Values estimated by a neural network for possibly hypothetical materials.

| formula | symmetry | method | remark | highest phonon wavenumber at q = 0 (without LO–TO splitting) [cm-1] |
|---|---|---|---|---|
| Rb9AgAs4PbO16 | P21/c | ML-r2SCAN meta-GGA | without LO-TO splitting | 860 |